## Cu4Mg4NiO9 (20-1) surface (Cm)
ML-r2SCAN meta-GGA results
specific surface energy: 0.89 J/m^2

## Y3Al9Fe2Ru4 (101) surface (P4/mmm)
ML-r2SCAN meta-GGA results
specific surface energy: 1.77 J/m^2

## K3ScAs2 (010) surface (Ibam)
ML-r2SCAN meta-GGA results
specific surface energy: 0.22 J/m^2

## HoSb3Se6 (P21/m), (10-1) surface
ML-r²SCAN+rVV10 results
specific surface energy: 0.28 J/m^2

## La6Sc6Ni7Sn2Ir3 (C2/m), (001) surface
ML-r2SCAN meta-GGA results
specific surface energy: 0.81 J/m^2

## CuCr2O7 (C2/c), (110) surface
ML-r²SCAN+U+rVV10 results
specific surface energy: 0.33 J/m^2

## Pt5Ge6 (100) surface (Immm)
ML-r2SCAN meta-GGA results
specific surface energy: 0.87 J/m^2

## K2Pd3US6 (Fmmm), (011) surface
ML-r2SCAN meta-GGA results
specific surface energy: 0.36 J/m^2

## Mg2Ti5N4 (10-12) surface (P-3m1)
ML-r2SCAN meta-GGA results
specific surface energy: 1.56 J/m^2

## InNF6 (R-3), (10-11) surface
ML-r²SCAN+rVV10 results
specific surface energy: 0.32 J/m^2

## Sr2ZnSnTe3S (021) surface (Cm)
ML-r2SCAN meta-GGA results
specific surface energy: 0.32 J/m^2

## HfRe3CoIr3 (0001) surface (P-6m2)
ML-r2SCAN meta-GGA results
specific surface energy: 2.56 J/m^2

## Cu2HgGeS4 (Pmn21), (120) surface
ML-r2SCAN meta-GGA results
specific surface energy: 0.30 J/m^2

## K5RbP4O12 (10-1) surface (C2/m)
ML-r2SCAN meta-GGA results
specific surface energy: 0.32 J/m^2

## Pb2IrF (R-3m), (0001) surface
ML-r²SCAN+rVV10 results
specific surface energy: 0.28 J/m^2

## NbSc5 (021) surface (Cmmm)
ML-r²SCAN+rVV10 results
specific surface energy: 1.49 J/m^2